Formula & Space group & Method & Remark & Result \\
\hline
sodium tantalum molybdenum carbide NaTa$_{7}$Mo$_{2}$C$_{9}$ & P4/mmm & ML-r2SCAN meta-GGA & - & bulk modulus 237 GPa \\
P-1 Fe3Al2Si3(001) on R-3m Bi2Te3(0001) & - & ML-r2SCAN+rVV10 with HSE06 band edges & - & valence offset (film less substrate) 0.7 eV \\
amorphous Si68H15N17 at 2.475 g/cm³ & - & ML-r2SCAN+rVV10 & a learned potential made the glass & Young's modulus 125 GPa \\
In$_{0.0625}$Ga$_{0.9375}$As$_{0.75}$Sb$_{0.25}$/InP heterostructure, (001) orientation, at the in-plane lattice constant of In$_{0.3125}$Ga$_{0.6875}$As$_{0.9375}$P$_{0.0625}$ & - & ML-HSE06 + SOC & this method failed a lab check & hole barrier from the first layer into the second 0.7 eV \\